Crystal & Method & ΔΦ (film relative to the substrate) [eV] \\
\hline
P-62m Pd2Si(0001) on P63/mmc Ti(10-10) & ML-r2SCAN+rVV10 & 0.66 \\
MoSi$_2$(110)/VN(100) interface & ML-r2SCAN+rVV10 & 0.43 \\